Learned estimates of DFT results for known or invented materials (not first-principles results).

Formula & Space group & System & Method & Remark & Result \\
\hline
Zn3MoO6 & Cmcm & - & ML-r²SCAN & - & hole mass 1.71 m_e \\
GeRhNO4 & Pnma & - & ML-HSE & - & estimated band gap 2.50 eV \\
Ni(001) on Ta2O5(100) (B-type pentoxide structure) & - & - & ML-r²SCAN+rVV10 with HSE06 band edges & - & electron barrier 0.99 eV \\
Hf3TiC4 & C2/m & - & ML-r²SCAN & - & shear modulus 193 GPa \\
boron carbide & #166 & substitutional sulfur impurity at the carbon site (S$_{\mathrm{C}}$) & ML-HSE & further charges may be stable & transition level above valence band (0/-1) 2.34 eV \\
amorphous Zr36La25Ga25Ti14 oxide & - & - & ML-r²SCAN with HSE06's shift & a learned potential made the glass; this method failed a lab check & estimated Tauc gap 4.64 eV \\
CaLi$_{3}$Ga$_{4}$O$_{12}$ & #204 & neutral gallium vacancy (V$_{\mathrm{Ga}}$), gallium chemical potential at its upper limit & ML-r²SCAN+U & - & formation energy 7.35 eV \\
InAsS & #62 & neutral indium vacancy (V$_{\mathrm{In}}$), indium chemical potential at its upper limit & ML-r²SCAN+rVV10 & - & formation energy 2.78 eV \\
U$_{4}$ScGa$_{12}$ & #229 & - & ML-GGA-PBEsol & - & phonon-limited resistivity at 300 K 57 μΩ cm \\
thorium dioxide (111)/indium(101) interface & - & - & ML-r²SCAN+rVV10 & this method failed a lab check & work of separation 0.57 J/m² \\
TbTh$_{3}$Zn$_{4}$Ag$_{3}$Au & #62 & - & ML-r²SCAN & - & formation energy -0.33 eV/atom \\
amorphous Co$_{45}$Fe$_{36}$P$_{19}$ & - & - & ML-r²SCAN & a learned potential made the glass & formation energy -0.12 eV/atom \\
rhenium(10$\bar{1}$0)/1L-h-BN contact & - & - & ML-r²SCAN+rVV10 with HSE06 band edges & this method failed a lab check & electron barrier 2.43 eV \\
niobium carbide (100)/1L-antimonene contact & - & - & ML-r²SCAN+rVV10 & - & unrelaxed work of separation 0.76 J/m² \\
Na$_{2}$CeSnSe$_{4}$ & #10 & - & ML-r²SCAN & - & plasma frequency 1.20 eV \\
Pb$_{2}$MoS$_{4}$ & #12 & - & ML-r²SCAN & - & plasma frequency 1.00 eV \\